Machine-learning estimates, not calculations

film of Im-3m W(100) on Fm-3m Ag(111) / ML-r²SCAN+rVV10 / work of separation 3.04 J/m²
film of I4/mcm Pt3Ge(211) on P6_3/mmc Tm(10-10) / ML-r²SCAN+rVV10 / work of separation 4.64 J/m²
film of R-3m Bi(0001) on Cmcm HfTe5(010) / ML-r²SCAN+rVV10 / work of separation 0.31 J/m²
Pm-3m ScPt(111) on Fdd2 Y3Ge5(001) / ML-r²SCAN+rVV10 / work of separation 2.5 J/m²